Estimates from a network trained on simulations for possibly hypothetical materials (not simulated directly).

Formula  Symmetry  Functional  Refractive index at 589 nm (across c)
MgFe2S4 (magnesium iron sulfide)  I4/m  ML-r²SCAN shifted to the HSE06 gap  3.13
Al2Te3  I41md  ML-r²SCAN+rVV10 shifted to the HSE06 gap  2.74
Sm2Mo2O7  I41/a  ML-r²SCAN+U shifted to the HSE06 gap  2.35
Rb2NaEuF6 (rubidium sodium europium fluoride)  I4/m  ML-r²SCAN shifted to the HSE06 gap  1.40
K2PtBr4  P4/mmm  ML-r²SCAN+rVV10 shifted to the HSE06 gap  1.90
CsCdAl2Cl8 (cesium cadmium aluminum chloride)  R-3  ML-r²SCAN+rVV10 shifted to the HSE06 gap  1.73
Zn2CaUF8  I-4  ML-r²SCAN+U shifted to the HSE06 gap  1.62
CrSeBr  P3m1  ML-r²SCAN+rVV10 shifted to the HSE06 gap  3.09
Cu2GaInTe4 (copper gallium indium telluride)  I-42m  ML-r²SCAN+rVV10 shifted to the HSE06 gap  3.61
Tl2WCl6  I4/m  ML-r²SCAN+U+rVV10 shifted to the HSE06 gap  2.25
CsNi2S3 (cesium nickel sulfide)  P63/m  ML-r²SCAN shifted to the HSE06 gap  3.24
Ca2YRbO6 (calcium yttrium rubidium oxide)  R-3  ML-r²SCAN shifted to the HSE06 gap  1.74
Sr6CaPo(BO3)6  R-3  ML-r²SCAN shifted to the HSE06 gap  1.83
Ba12Al7BiSb14  P-3m1  ML-r²SCAN+rVV10 shifted to the HSE06 gap  4.05
BaAgSn2F11 (barium silver tin fluoride)  I41/a  ML-r²SCAN shifted to the HSE06 gap  1.51
LiIn(CrO4)2  R-3  ML-r²SCAN shifted to the HSE06 gap  2.22
YInS3  P-3  ML-r²SCAN+rVV10 shifted to the HSE06 gap  2.60
Cu2TiSiS4  I-42m  ML-r²SCAN shifted to the HSE06 gap  3.37
Cu2TaPS4  I-42m  ML-r²SCAN shifted to the HSE06 gap  3.69
Sr2SnO4 (strontium tin oxide)  I4/mmm  ML-r²SCAN+U shifted to the HSE06 gap  1.88
Ba2SrFe2O6 (barium strontium iron oxide)  I4/mmm  ML-r²SCAN+U shifted to the HSE06 gap  2.16
SrTiF6 (strontium titanium fluoride)  R-3m  ML-r²SCAN shifted to the HSE06 gap  1.61
Au3ScS3 (gold scandium sulfide)  R-3  ML-r²SCAN shifted to the HSE06 gap  3.68
Ni2Mo3O8  P63mc  ML-r²SCAN+U shifted to the HSE06 gap  2.84